Estimates for ideal, clean interfaces

Calculations on orthorhombic NiSi (001)/trigonal CaMg₂Sb₂ (101̄1) with ML-r2SCAN+rVV10 (remark: this method failed a lab check: work of separation) yield a work of separation of 1.2 J m⁻². Calculations on D03 LaMg₃ (100)/cubic PbTiO₃ (100) with ML-r2SCAN+rVV10 (remark: this method failed a lab check: work of separation) yield a work of separation of 2.3 J m⁻². Calculations on R-3m RbYS2(0001) on P-3m1 Mg3Sb2(0001) with ML-r2SCAN+rVV10 yield a work of separation of 0.7 J m⁻². Calculations on HfO₂ (001) [Pbca]/scheelite-type ZrGeO₄ (001) with ML-r2SCAN+rVV10 yield a work of separation of 3 J m⁻².